Rough figures, taken from calculations and perturbed at random

4H-SiC (space group P63mc), Cl on C's site next to Mg on Si's site by approximate HSE06 → binding energy (positive if they attract) (Fermi level at the valence band's top) 1.58 eV
ferroelectric orthorhombic hafnium dioxide, Ti-N pair (TiHf–NO) by approximate HSE06 → binding energy (positive if they attract) (N_O(-1) + Ti_Hf(-1) → N_O–Ti_Hf(-2)) -0.23 eV